# Properties predicted by machine learning for possibly hypothetical materials (not calculations)

We ran ML-r2SCAN+rVV10 with HSE06 band edges on the interface between Ag(001) and Si$_2$N$_2$O(010) and found that its n-type Schottky barrier height is 4.24 eV. We ran ML-r2SCAN+rVV10 on the (132) surface of Pu6U2Tl8Bi3TeS16 in Cmmm and found that its surface formation energy is 0.57 J/m2. We ran ML-r2SCAN with HSE06's shift on BiZrSrSiO$_x$N$_y$ glass (Bi:Zr:Sr:Si = 32:33:29:6, O:N = 72:28) (remark: a learned potential made the glass; this method failed a lab check) and found that its estimated optical band gap E$_g$ from the Tauc plot is 3.00 eV. When As$_{23}$Sb$_{25}$Se$_{52}$ glass is calculated with ML-r²SCAN (remark: a learned potential made the glass), the static dielectric constant ε$_0$ is 20.0. When MnAu19 in P4/mmm is calculated with ML-r²SCAN, the shear modulus μ is 19.7 GPa. When SiMgO$_x$N$_y$ glass (Si:Mg = 58:42, O:N = 88:12) is calculated with an ML model of a learned potential, the mass per unit volume is 2.63 g/cm3. When the (331) surface of HfN in Fm-3m is calculated with ML-RPBE, the RPBE adsorption energy of OH is -1.98 eV. When rhombohedral La1 Ni1 Pd2 in R$\bar{3}$m is calculated with ML-r²SCAN, the ΔE$_f$ is -0.56 eV atom⁻¹. When tetragonal Be1 Hg2 Mg3 S3 Se3 in I4/mmm is calculated with ML-HSE06, the ε$_{inf}$ is 6.33. We ran ML-r²SCAN on an amorphous SiO$_2$–HfO$_2$ dielectric stack incorporating a layer of Ta–Dy–O with cation fractions of 75% Ta and 25% Dy (remark: a learned potential made the glass; this method failed a lab check; the HfO2 is largely crystalline) and found that its V$_{th}$ shift is -0.148 V. We ran ML-r2SCAN+rVV10 with HSE06 band edges on Zr(0001) [P6$_3$/mmc] on top of Sr$_3$BiN(110) [Pm$\bar{3}$m] (remark: this method failed a lab check) and found that its n-type Schottky barrier height is 0.44 eV. We ran an ML model of a learned potential on As$_{28}$Ga$_{16}$S$_{56}$ glass and found that its mass per unit volume is 3.26 g/cm3. When HfAlYSiO$_x$N$_y$ glass (Hf:Al:Y:Si = 40:29:17:14, O:N = 71:29) is calculated with ML-r2SCAN+rVV10 (remark: a learned potential made the glass), the ΔE$_f$ is -2.90 eV atom⁻¹. When indium in silver at 550 K is calculated with ML-r²SCAN, the intergranular segregation free energy is -0.13 eV. We ran ML-r2SCAN+rVV10 with HSE06 band edges on Ca(001) on Ga2O3(100) (β-gallia structure) and found that its n-type Schottky barrier height is -0.24 eV. When LaZrO$_x$N$_y$ glass (La:Zr = 92:8, O:N = 53:47) is calculated with ML-r²SCAN (remark: a learned potential made the glass), the static dielectric constant ε$_0$ is 28.5.